Approximate values from a learned model for possibly hypothetical materials

Sc2O3 (C2/m), Ho on Sc's site | ML-r2SCAN with HSE06 band edges (remark: further charges may be stable; 4f levels left out) | transition level above valence band (+1/0): 0.46 eV
Ir2Se3 (Pbcn), H on Se's site | ML-DD-RSH-CAM (remark: further charges may be stable) | transition level above valence band (+1/0): 0.51 eV
Li₆V₂Fe₂Se₃S₈ (P1), S vacancy defect (Va_S) | ML-r2SCAN with HSE06 band edges (remark: further charges may be stable) | transition level above valence band (+1/0): 1.29 eV
Sr₄Hf₃O₁₀ (I4/mmm), O vacancy defect (Vac_O) | ML-DD-RSH-CAM (remark: further charges may be stable) | transition level above valence band (+1/0): 5.34 eV
Mo₂O₄(P₂O₇) (Pnma), W-on-Mo substitution (W_Mo) | ML-r2SCAN with HSE06 band edges (remark: further charges may be stable) | transition level above valence band (+1/0): 1.21 eV
YBiO₂Se (Cmcm), Pt-on-Y substitution (Pt_Y) | ML-r2SCAN with HSE06 band edges (remark: further charges may be stable) | transition level above valence band (+1/0): 0.40 eV
BaMg₃TiN₄ (Cm), Dy-on-Ba substitution (Dy_Ba) | ML-HSE (remark: further charges may be stable; 4f levels left out) | transition level above valence band (+1/0): 2.91 eV
La₃SbO₃ (C2/m), F-on-O substitution (F_O) | ML-r2SCAN with HSE06 band edges (remark: further charges may be stable) | transition level above valence band (+1/0): 0.63 eV
zinc germanium arsenide (I4̄2d), As antisite on the Zn site (As_Zn) | ML-HSE (remark: further charges may be stable) | transition level above valence band (+1/0): 0.92 eV
SrCaYBiO6 (P-4n2), Cr on Y's site | ML-r2SCAN with HSE06 band edges (remark: further charges may be stable) | transition level above valence band (+1/0): 1.90 eV
SrAl2GeO6 (R-3), La on Sr's site | ML-r2SCAN with HSE06 band edges (remark: further charges may be stable) | transition level above valence band (+1/0): 5.69 eV
Sc₂Hf₅O₁₃ (P1̄), O vacancy defect (Vac_O) | ML-HSE (remark: further charges may be stable) | transition level above valence band (+1/0): 4.16 eV
Ba₃Cd₃Sb₂N₂ (P6₃/mmc), Sb vacancy defect (Vac_Sb) | ML-HSE (remark: further charges may be stable) | transition level above valence band (+1/0): 0.86 eV
TlAsS₄ (I4̄), As self-interstitial (Asᵢ) | ML-r2SCAN+rVV10 with HSE06 band edges (remark: further charges may be stable) | transition level above valence band (+1/0): 1.29 eV
iron thioaluminate (I4̄), F-on-S substitution (F_S) | ML-r2SCAN+rVV10 with HSE06 band edges (remark: further charges may be stable) | transition level above valence band (+1/0): 1.87 eV
Ca$_2$Ge$_7$O$_{16}$ (P-4b2), germanium-site dysprosium | ML-HSE (remark: further charges may be stable; 4f levels left out) | transition level above valence band (+1/0): 0.78 eV